Compound	Symmetry	Method	Remark	Result
a-AlSiON (34.1 at.% Al, 9.6 at.% Si, 28.1 at.% O and 28.1 at.% N)	-	ML-r2SCAN+rVV10	a learned potential made the glass	density 3.08 g/cm³
CuGeAsSe	Pca21	ML-r2SCAN+D4	-	mean lattice thermal conductivity with one isotope of each element at 300 K by the Boltzmann equation in r2SCAN 7.6 W/(m K)